Estimated by a model fitted to DFT

According to surrogate r²SCAN+rVV10, I41/amd Mo2N(001) on I4/mcm RbN3(001) (remark: this method failed a lab check: work of separation) has an ideal work of separation (W_sep) of 1.3 J m⁻². According to surrogate r²SCAN+rVV10, YH₂ (110) grown on Cu₂GeS₃ (010) (remark: this method failed a lab check: work of separation) has an ideal work of separation (W_sep) of 2 J m⁻². At the surrogate r²SCAN+rVV10 level, HfSe₂ (0001) grown on CaMoO₄ (112) shows an ideal work of separation (W_sep) of 0.3 J m⁻². According to surrogate r²SCAN+rVV10, VN (100) grown on PrOBr (001) (remark: this method failed a lab check: work of separation) has an ideal work of separation (W_sep) of 0.5 J m⁻². At the surrogate r²SCAN+rVV10 level, BaSe₃ (100) grown on LaP (100) shows an ideal work of separation (W_sep) of 1 J m⁻². At the surrogate r²SCAN+rVV10 level, P63/mmc NbSe2(0001) on Cmcm CaAg(111) shows an ideal work of separation (W_sep) of 1.9 J m⁻². At the surrogate r²SCAN+rVV10 level, MgAu (111) grown on GaP (111)B (remark: this method failed a lab check: work of separation) shows an ideal work of separation (W_sep) of 1.8 J m⁻². According to surrogate r²SCAN+rVV10, Be (0001) grown on Sn₂S₃ (001) (remark: this method failed a lab check: work of separation) has an ideal work of separation (W_sep) of 0.5 J m⁻².